Estimated by a model fitted to DFT

GaP in F-43m, La migration by the interstitial mechanism, zinc-blende, charge +3
functional: ML-DFT-r2SCAN
migration barrier: 1.46 eV

garnet Y₃Al₅O₁₂ in Ia3̄d, interstitial Re diffusion, charge state +3
functional: ML-DFT-HSE06
migration barrier: 1.53 eV

diamond-cubic Si in Fd3̄m, interstitial Ta diffusion, charge state +3
functional: ML-predicted DFT-r2SCAN
migration barrier: 1.9 eV

β-Ga₂O₃ in C2/m, interstitial Te diffusion, charge state 0
functional: ML-predicted DFT-r2SCAN
migration barrier: 0.47 eV

3C-SiC in F4̄3m, interstitial Nb diffusion, charge state 0
functional: estimated DFT-r2SCAN
migration barrier: 1.85 eV

diamond-cubic Ge in Fd3̄m, diffusion of Ge-site Ti via Ge vacancies, charge state -1
functional: ML-predicted DFT-HSE06
migration barrier: 1.23 eV

fluorite-type CaF₂ in Fm3̄m, diffusion of Ca-site Sn via Ca vacancies, charge state 0
functional: estimated DFT-r2SCAN
migration barrier: 2.4 eV

rhombohedral YOF in R3̄m, interstitial Cr diffusion, charge state 0
functional: ML-estimated DFT-HSE06
migration barrier: 2.03 eV

WC-type TaN in P6̄m2, diffusion of N-site Pd via N vacancies
functional: ML-estimated DFT-r2SCAN
migration barrier: 4.8 eV

wurtzite GaN in P6₃mc, interstitial Ta diffusion, charge state +5
functional: ML-predicted DFT-r2SCAN
migration barrier: 1.88 eV

zircon-type ZrSiO₄ in I4₁/amd, diffusion of O-site Se via O vacancies, charge state 0
functional: ML-DFT-r2SCAN
migration barrier: 4.12 eV

zinc-blende ZnS in F4̄3m, diffusion of Zn-site Y via Zn vacancies, charge state -1
functional: estimated DFT-r2SCAN
migration barrier: 1.57 eV